Surrogate-model predictions for possibly hypothetical materials (not calculations):

Y2Pt2Si (C2/c) was studied in ML-DFT (r2SCAN), where its elastic constant C66 equals 47 GPa.

PtCrO4 (No. 109) was studied in ML-DFT (r2SCAN), where its elastic constant C66 equals 33 GPa.

Sc2HfTaIr4 (No. 10) was studied in ML-DFT (r2SCAN), where its elastic constant C66 equals 94 GPa.

PmScSiO5 (P-1) was studied in ML-r2SCAN+rVV10, where its elastic constant C66 equals 69 GPa.